Rough figures, taken from calculations and perturbed at random

monoclinic HfO2 [P21/c], complex of S in place of one O atom and an extra, interstitial O atom by approximate HSE06 (remark: S_O–O_i(0) has rearranged away from the named sites) → transition level above valence band (0/-2) 3.07 eV
wurtzite GaN [P63mc], 1NN complex of the Li_Ga substitutional defect with one As atom in place of a host N atom by approximate HSE06 (remark: As_N–Li_Ga(+4) can rearrange into a lower defect; As_N–Li_Ga(+4) may not be converged; As_N–Li_Ga(+2) can rearrange into a lower defect; As_N–Li_Ga(+2) has rearranged away from the named sites; As_N–Li_Ga can rearrange into a lower defect; a lower state of As_N–Li_Ga(+4) may be missing) → +4/+2 level relative to the VBM 0.48 eV